## crystalline Nb3TiN4 on amorphous Al2O3
ML-r²SCAN results
remark: a learned potential made the glass; this method failed a lab check
effective gate work function φm,eff: 3.77 eV